These calculated values have been blurred a little, so none is exact.

Our approximate r2SCAN+rVV10 with HSE06 band edges estimate of the hole barrier from the lower sheet into the upper for a bilayer with PtSeS on top of MoTeSe (remark: this method failed a lab check: barrier for holes) is 0.65 eV.
Within the approximate r2SCAN approximation, the migration barrier (in all three dimensions) for migration of the Nb_{Ta}–v_{Ta} pair in rock-salt TaC takes the value about 5.08 eV.
At the approximate r2SCAN level, the transition level above valence band (0/-1) for interstitial F in bixbyite In2O3 (remark: F_i can rearrange into a lower defect) is 0.32 eV.
If approximate HSE06 is used for the complex formed by a La substitutional on Hf and a C substitutional on O in monoclinic HfO2, the resulting metastable transition level above valence band (+4/+3) is about 0.91 eV.
The segregation energy (from the interior of GaAs) that approximate r2SCAN assigns to magnesium sitting on aluminum or gallium sites where the Al0.25Ga0.75As layer meets the underlying GaAs(001) (0.78×10¹⁴ per cm²) is about 0.1 eV.
We consider an interstitial Cl atom at the Si0.75Ge0.25-on-Si(110) interface (1.19×10¹⁴ per cm²) (remark: the alloy is an ordered stand-in), for which the approximate r2SCAN segregation energy (from the interior of Si0.75Ge0.25) is about -0.1 eV.
For the binding energy (positive if they attract) (between neutral defects) of Cl on S's site next to Re on Mo's site in 2H-MoS2 (P63/mmc) (remark: the donor level of Re_Mo is probably too deep), approximate HSE06 yields 0.66 eV.
The approximate r2SCAN value of the lowest energy found relative to the nearest pair (charge +1, 3.61 Å apart) for the complex formed by a Hf substitutional on Zr and a F substitutional on O in monoclinic ZrO2 (P2_1/c, monoclinic) is -0.1 eV.
Entry for migration of the W_{Pt}–v_{Pt} pair in fcc Pt: approximate r2SCAN solute-vacancy binding energy (positive if they attract) = 0.0 eV.
Turning to the P_Si impurity at film site 23 in wide sample 7 of the Si/a-Ti0.50Si0.50 interface (local coordination 7 Ti + 2 Si), the approximate HSE06 with spin–orbit coupling segregation energy from the bulk amounts to about -0.62 eV.
If approximate r2SCAN is used for migration of the Cd_{Zn}–v_{Zn} pair in zinc-blende ZnTe (q = -2), the resulting top of the highest hop in which the guest moves is 1.2 eV.
The approximate HSE06 value of the binding energy (positive if they attract) (between neutral defects) for the complex formed by interstitial F and an In substitutional on Hf in baddeleyite-type HfO2 (remark: In_Hf–F_i(0) can rearrange into a lower defect; the host may rearrange around In_Hf–F_i(0); In_Hf–F_i can rearrange into a lower defect; the host may rearrange around F_i(0); F_i can rearrange into a lower defect) is 1.8 eV.
Density functional theory with approximate HSE06 puts the binding energy (positive if they attract) (between neutral defects) for As on Si's site next to a vacancy of C in 4H-SiC (P63mc) at 2.74 eV.
Approximate r2SCAN predicts the transition level above valence band (+1/0) for the complex formed by a Hf substitutional on Al and a Be substitutional on Al in wurtzite AlN (P6_3mc, hexagonal) to be about 0.07 eV.
Using approximate r2SCAN+rVV10 with HSE06 band edges, we find that the valence offset (film less substrate) for F-43m HfPdSn(110) on Pnma YAlO3(001) is about 3.92 eV.
System: the complex formed by a missing F atom and an Y substitutional on Ca in fluorite CaF2; functional: approximate r2SCAN; binding energy (positive if they attract) (Y_Ca(+1) + v_F(0) → Y_Ca–v_F(+1)): about 0.20 eV.
